Estimates, from a fitted model

For each compound: ML-estimated elastic constant C44 [GPa]; ML-estimated volume per atom [Å³ per atom]; ML-estimated thermal conductivity k [W/(cm K)]
VFeSnO$_6$: 69 11.15 0.054
Co$_{0.97}$Ni$_{0.03}$: 101 11.10 1.1
Ta$_{0.86}$Re$_{0.14}$: 83 17.55 0.32
LiCdF3: 25.6 11.72 0.026
Cu2.9492Al0.2726Hf0.6362Be0.142: 63 13.16 0.23
BaAgCl$_3$: 7.3 27.0 0.0048
Ag0.9Cu0.1ScTe2: 22.9 26.7 0.009
YbLi$_3$: 10.1 25.4 0.33
PbSF: 18.4 20.1 0.009
MnCdCo$_2$: 96 13.71 0.15
KCsCl2: 5.3 34.9 0.014
HfHg$_4$W$_2$O$_{10}$: 18.5 15.80 0.010
Ba$_2$Pd: 5.5 40.8 0.025
Ge$_{0.2405}$Si$_{3.7675}$As$_{2.92}$: 40.7 21.5 0.062
SnF$_{1.94}$Cl$_{0.06}$: 7.6 18.33 0.012
Mn2.07Sn1.93: 43.2 18.43 0.08
Pm-3m Al0.8Co6.32W0.8712Mo0.0088: 167 11.58 0.22
KSrCdI$_2$Cl$_3$: 7.6 33.0 0.0050
KGeF$_3$: 9.6 18.10 0.013
Co$_{0.85}$Ni$_{0.15}$: 90 11.06 1.2
CsErGeS4: 13.0 27.2 0.011
VSi: 126 13.20 0.22
KNaSeO$_4$: 16.9 15.70 0.016
S$_{0.97}$F$_{0.03}$: 6.5 25.8 0.020
InAsS$_4$: 19.4 24.7 0.021
Nb$_{0.93}$Zr$_{0.07}$: 19.3 18.38 0.25
K6InCl9: 6.7 29.8 0.010
AlErPAs: 42.3 22.3 0.046
Na$_3$YP$_3$NO$_9$: 32.8 12.94 0.017
NbCu2Re3P10: 105 14.90 0.074
BaBrO3: 17.2 17.79 0.012
Pt(WO$_4$)$_2$: 55 13.20 0.057